# A fitted model's guesses for known or invented materials (not first-principles results)

formula & space group & theory & result \\
\hline
Bi3Mg2V3O14 & R-3m & ML-DFT-HSE06 & ion-clamped dielectric constant 4.5 \\
InScTe$_3$ & #36 & ML-r2SCAN and r2SCAN+rVV10 & ion-clamped dielectric constant 10 \\
Ta$_2$Te$_2$O$_{11}$ & #62 & ML-DFT-r2SCAN & clamped-ion permittivity ε$_∞$ computed with the r2SCAN functional 4.3 \\
CoSbO3 & Pcca & ML-DFT-r2SCAN & clamped-ion permittivity ε$_∞$ computed with the r2SCAN functional 5.6 \\
RbKGeO$_3$ & #225 & ML-DFT-r2SCAN & clamped-ion permittivity ε$_∞$ computed with the r2SCAN functional 2.6 \\
MoY$_3$N$_5$ & #140 & ML-DFT-r2SCAN & clamped-ion permittivity ε$_∞$ computed with the r2SCAN functional 8 \\
scandium chromite & #10 & ML-DFT-r2SCAN & clamped-ion permittivity ε$_∞$ computed with the r2SCAN functional 5.4 \\
potassium zirconate & #36 & ML-DFT-r2SCAN & clamped-ion permittivity ε$_∞$ computed with the r2SCAN functional 2.9 \\
Al$_2$SrSe$_4$ & #66 & ML-DFT-HSE06 & ion-clamped dielectric constant 4.9 \\
B$_{14}$Mo$_5$O$_{36}$ & #5 & ML-DFT-r2SCAN & clamped-ion permittivity ε$_∞$ computed with the r2SCAN functional 3.0 \\
CaSr$_2$Sb$_2$O$_8$ & #2 & ML-DFT-r2SCAN & clamped-ion permittivity ε$_∞$ computed with the r2SCAN functional 3.3 \\
Bi$_3$LaSe$_6$ & #11 & ML-r2SCAN and r2SCAN+rVV10 & ion-clamped dielectric constant 12 \\
Y$_2$Te$_3$O$_{12}$ & #15 & ML-DFT-HSE06 & ion-clamped dielectric constant 3.5 \\
W$_2$Nb$_2$O$_{11}$ & #12 & ML-DFT-HSE06 & ion-clamped dielectric constant 4.6 \\
CaYTaO5 & C2/c & ML-DFT-r2SCAN & ion-clamped dielectric constant 3.8 \\
Sn$_3$Sc$_2$TeO$_{12}$ & #35 & ML-DFT-r2SCAN & ion-clamped dielectric constant 4.1 \\
PuCuBr$_6$ & #12 & ML-DFT-HSE06 & ion-clamped dielectric constant 4.5 \\
SnBiSbO$_6$ & #163 & ML-DFT-r2SCAN & clamped-ion permittivity ε$_∞$ computed with the r2SCAN functional 4.6 \\
AlCd$_2$NaSe$_4$ & #15 & ML-DFT-r2SCAN & clamped-ion permittivity ε$_∞$ computed with the r2SCAN functional 5.3 \\
NaErW$_2$O$_8$ & #11 & ML-DFT-r2SCAN & ion-clamped dielectric constant 3.9 \\
Zr$_2$MgAg$_2$F$_{14}$ & #12 & ML-r2SCAN and HSE06 & ion-clamped dielectric constant 2.6 \\
CuNaF$_4$ & #140 & ML-DFT-r2SCAN & clamped-ion permittivity ε$_∞$ computed with the r2SCAN functional 2.6 \\
Y2WS5 & C2/m & ML-r2SCAN+U & ion-clamped dielectric constant 7.7 \\
SnYLiO$_4$ & #10 & ML-DFT-r2SCAN & clamped-ion permittivity ε$_∞$ computed with the r2SCAN functional 3.5 \\
ZnMnS$_2$O$_8$ & #12 & ML-DFT-HSE06 & ion-clamped dielectric constant 2.7 \\
CsBSe$_2$ & #5 & ML-HSE06, on the structure from r2SCAN+rVV10 & ε$_∞$ (HSE06) 3.7 \\
WHfScO$_6$ & #102 & ML-DFT-HSE06 & ion-clamped dielectric constant 4.8 \\
CaAuF4 & Cm & ML-DFT-r2SCAN & ion-clamped dielectric constant 3.0 \\
PtInF6 & C2/m & ML-r2SCANh & ion-clamped dielectric constant 2.7 \\
In2SiF6 & P63mc & ML-DFT-r2SCAN & ion-clamped dielectric constant 3.0 \\
ZrTl$_2$F$_6$ & #136 & ML-r2SCAN0 & ion-clamped dielectric constant 2.5 \\
AlGd$_3$S$_6$ & #36 & ML-DFT-r2SCAN & ion-clamped dielectric constant 5.8 \\